crystal  space group  functional  conduction-band spin splitting [meV]
NaCsCl3  R3  ML-r²SCAN + SOC  0
Na4Au3I  R-3m  ML-r²SCAN + SOC  0